# Neural-network predictions for materials that may not exist (not first-principles results)

ML-r2SCAN+U run on nickel chromium osmium oxide (Ni4CrOsO6) (space group C2) finished: distance to the next valence band of its spin = 0.134 eV
ML-r²SCAN run on RbVO9S2 (space group P212121) finished: distance to the next valence band of its spin = 0.000 eV
ML-r2SCAN+U run on nickel chromium oxide (NiCr2O7) (space group R-3) finished: distance to the next valence band of its spin = 0.015 eV
ML-r2SCAN+U+rVV10 run on RaCuPO4F (space group P212121) finished: distance to the next valence band of its spin = 0.001 eV